Estimated by a model fitted to DFT

Compound	System	Theory	Binding energy (positive if they attract) (Sc_Hf(-1) + N_i(+3) → Sc_Hf–N_i(+2)) [eV]
monoclinic HfO2	scandium-nitrogen pair (Sc_Hf–N_i)	ML-hybrid DFT (HSE06)	1.4